# Values estimated by a neural network for real and hypothetical materials (not simulated directly)

ML-r2SCAN shifted to the HSE06 gap run on Ag2PdF5 [C2/m] finished: coefficient of direct absorption for 589 nm light = 0.2 per μm
ML-r2SCAN+rVV10 shifted to the HSE06 gap run on CsK2Cl3 [P-3m1] finished: coefficient of direct absorption for 589 nm light = 0.0 per μm
ML-r2SCAN shifted to the HSE06 gap run on Zn15BeO16 [Cm] finished: coefficient of direct absorption for 589 nm light = 0.0 per μm
ML-r2SCAN+rVV10 shifted to the HSE06 gap run on C14H14ClFO [P1] finished: coefficient of direct absorption for 589 nm light = 0.0 per μm
ML-r2SCAN+rVV10 shifted to the HSE06 gap run on C10H3Cl6NO [P21] finished: coefficient of direct absorption for 589 nm light = 0.0 per μm
ML-r2SCAN+U shifted to the HSE06 gap run on CaIn2MgO6 [P-1] finished: coefficient of direct absorption for 589 nm light = 0.0 per μm
ML-r2SCAN shifted to the HSE06 gap run on HfSn(PO4)2 [C2/m] finished: coefficient of direct absorption for 589 nm light = 0.0 per μm
ML-r2SCAN shifted to the HSE06 gap run on Ba13Pb2SeO20 [Fm-3m] finished: coefficient of direct absorption for 589 nm light = 0.0 per μm